Predictions of a model fitted to DFT for possibly hypothetical materials:

In₃Ni₂Pd intermetallic [P4/mmm, tetragonal]; ML-r²SCAN; plasma frequency ωp 6.54 eV
V₃Ge on AlAs(001); ML-r²SCAN; interfacial energy 1.08 J/m^2